formula; space group; system; functional; result
TiVCu2Au2O10; P-1; -; ML-r²SCANh; estimated band gap 1.32 eV
RbYS2; R-3m; -; ML-r²SCAN and HSE06; static dielectric constant 10.7
PuOs2; Fd-3m; -; ML-DFT (r2SCAN); formation energy -0.16 eV per atom
Al2SnO5; Pnna; (001) surface; an ML model of the study of adsorption in HSE06+D4 (starting from r²SCAN's structures); adsorption energy of O by HSE06+D4 3.18 eV